Estimates, from a fitted model

For each compound: ML-estimated fundamental band gap [electron-volts]; ML-estimated low-frequency dielectric constant; ML-estimated Young modulus [GPa]
Ti0.99Sn0.01O2 is 3.20 58 272
Sb1.8Sm0.2Se3 is 0.93 82 41.0
FeBi(SO3)3 is 2.61 11.8 57
GeS0.07Se0.93 is 1.21 22.1 46.9
Hf0.3Si0.7O2 is 7.30 7.1 167
Rb2DyCu3Te4 is 1.24 11.8 41.5
Y0.7La7.3Sb2S15 is 2.08 23.6 73
Rb3Tl2In17S28 is 2.17 15.9 49.0
Rb2Sn3HgO8 is 2.93 10.4 93
K2Hg2.7Zn0.3Ge2Se8 is 2.07 12.8 29.8
Ga2ZnTeSe3 is 2.24 10.2 64
CsNdGeSe4 is 2.33 11.3 30.3
rhombohedral ScCu0.9Mg0.1Ca0.03O2 [#166] is 3.82 12.4 133
Sb0.93Ni0.07O2 is 3.21 13.9 152
MnI0.2Br1.8 [P-3m1] is 4.62 6.8 25.0
Ba0.92Sr0.08TiO3 is 3.29 359 191